Estimates, from a fitted model

For each compound: ML-estimated fundamental band gap [eV]; ML-estimated Young's modulus [GPa]; ML-estimated characteristic Debye temperature [kelvin]
As7.98P0.02S8.1 = 2.4 17 164
Y2Ge3N4O3 = 3.8 180 508
Ga1.41Ge0.59O3 = 4.9 190 526
Cu1.88Ag0.12ZnSnSe4 = 1.0 65 245
Rb3Bi2Cl9 = 3.0 20 157
orthorhombic K2VAg0.02Cu0.98S4 [#70] = 1.8 28 230
Y(CuS)3 = 1.7 90 306
Na0.25Li0.75B3P2S10 = 3.3 29 266
Tl2Mn3S4 [C2/c] = 1.9 47 207
Tl2SiSe2.5S0.5 = 1.8 21 127
NiI1.97Cl0.03 = 2.1 28 139
Sr11Zn3Si2C2O22 = 5.2 110 391
Eu(LaO2)3 = 3.8 140 344
GdCd4B3Te10 = 1.3 34 153
Si0.9Sn0.1BiS = 0.78 40 181
AgYbHgS3 = 1.8 51 179
EuAl2Te4 = 1.9 40 178
NbAg3S4 = 2.4 31 182
VCuS7Se2 = 1.2 28 214
orthorhombic BaPrAgS3 [#62] = 2.4 72 248
triclinic CoSbO3 [#2] = 2.3 140 420
Pb0.2Sn0.8Se = 0.44 56 196
Ca2.8Er1.2Bi3 = 0.22 64 190
Li3InAs2O8 = 4.5 100 445
Ba2LuO6Sb = 4.3 220 450
PrPO3 = 5.1 120 400
AuFeO3 = 1.5 140 330
BaNdSr2S6 = 2.4 60 253
Ca0.2Sr0.8Yb2O4 = 4.3 170 394
orthorhombic KCr2BiO8 [#52] = 1.9 50 273
Sr3S4 = 2.6 66 287
Ce(AlSe2)3 = 2.2 55 240